These calculated values have been blurred a little, so none is exact.

For reference, the approximate HSE06 hybrid DFT (4-/3-) thermodynamic transition level above the valence band edge for a Li–vacancy defect pair ($\mathrm{Li_{Zn}}$–$\mathrm{v_{Ga}}$) in InGaZnO$_4$ (P2/m, ordered alloy phase) (remark: Li_Zn–v_Ga(-3) can rearrange into a lower defect; Li_Zn–v_Ga(-4) can rearrange into a lower defect; Li_Zn–v_Ga(-4) may not be converged; Li_Zn–v_Ga can rearrange into a lower defect) is 1.93 eV.
Q: What is the approximate r²SCAN (Ansatz, unrelaxed, k points: 2) segregation energy ΔE$_{seg}$ vs. bulk for P for Si in plane 1 (site 1, with 2 Ti, 1 Ge and 3 Si as neighbours) at a contact of amorphous Ti0.50(Si,Ge)0.50 on Si0.5Ge0.5, sample 4? A: about -0.80 eV.
This section concerns an As–B defect pair ($\mathrm{As_{N}}$–$\mathrm{B_{Ga}}$) in wurtzite GaN (P6$_3$mc), whose binding energy of the complex (energy cost of separating the pair) for Fermi energy at the conduction band edge in approximate HSE06 hybrid DFT is 0.93 eV.
The approximate HSE06 hybrid DFT value of the migration barrier in the (0 0 1) plane for interstitial Ni ($\mathrm{Ni_{i}}$) diffusion in hexagonal La$_2$O$_3$ (doubly positive, unpaired electrons: 2) (remark: The lowest form's or the saddle's largest moves, in the smaller cell and then in HSE06, add up to over 0.8 Å, so HSE06's value is less sure) is 0.40 eV.
Applied to Sb migration by the interstitial mechanism in SiO2 (P3221, α-quartz, charge -1) (remark: r2SCAN's barrier changed by +0.34 eV from the smaller supercell to the larger, so it may not be converged in the cell's size; The lowest form's or the saddle's largest moves, in the smaller cell and then in HSE06, add up to over 0.8 Å, so HSE06's value is less sure), approximate r2SCAN meta-GGA gives the energy barrier for migration along [0 0 1] as about 1.14 eV.
The approximate HSE06 hybrid DFT data give the migration barrier in the (0 0 1) plane for interstitial Al ($\mathrm{Al_{i}}$) diffusion in hexagonal BN (triply positive) as about 0.57 eV.
In this work, the electron barrier from RuGa$_2$ into SrF$_2$ for a film of Fm$\bar{3}$m SrF$_2$(111) on Fddd RuGa$_2$(001) at the approximate r²SCAN+rVV10 with HSE06 band edges level is 2.2 eV.
